Estimated by a model fitted to DFT

Q: What does ML-r2SCAN+rVV10 give for fcc Al(100) covered by monoclinic Ti8Se3(001)?
A: The work of separation is 2.62 J/m².

Q: What does ML-r2SCAN+rVV10 give for rhombohedral Bi2Te2Se(0001) covered by cubic ZrB12(100) (remark: this method failed a lab check: work of separation)?
A: The work of separation is 0.72 J/m².

Q: What does ML-r2SCAN+rVV10 give for Pm-3m YB6(111) on Cm ScAl3N4(010) [wurtzite (11-20)] (remark: this method failed a lab check: work of separation)?
A: The work of separation is 2.09 J/m².

Q: What does ML-r2SCAN+rVV10 give for cubic ZrIr3(111) covered by orthorhombic Zr3AlN(001)?
A: The work of separation is 4.33 J/m².

Task: estimate the ML-r2SCAN+rVV10 result for P-62m TaN(10-10) on C2/c LuNbO4(110) (remark: this method failed a lab check: work of separation).
Answer: work of separation 2.3 J/m²

Q: What does ML-r2SCAN+rVV10 give for the interface between K(110) and Ti-ended Ti2SnC(0001) (remark: this method has passed no lab check, and failed one on pairs that react)?
A: The work of separation is 0.92 J/m².

Q: What does ML-r2SCAN+rVV10 give for C15 YNi2(100) covered by tetragonal ZrSiS(001)?
A: The work of separation is 2.13 J/m².

Q: What does ML-r2SCAN+rVV10 give for Pm-3m Ni3Ge(111) on Pnma NiSi(001)?
A: The work of separation is 3.34 J/m².

Q: What does ML-r2SCAN+rVV10 give for tetragonal AlInP2(100) [zincblende (110)] covered by cubic GaP(110)?
A: The work of separation is 2.14 J/m².

Q: What does ML-r2SCAN+rVV10 give for cubic PbS(111) covered by bcc Na(100) (remark: this method failed a lab check: work of separation)?
A: The work of separation is 0.9 J/m².

Q: What does ML-r2SCAN+rVV10 give for trigonal TiS2(0001) covered by α-Ga(100) (remark: this method failed a lab check: work of separation)?
A: The work of separation is 0.71 J/m².

Q: What does ML-r2SCAN+rVV10 give for cubic NiAl(110) covered by fcc Al(100)?
A: The work of separation is 2.85 J/m².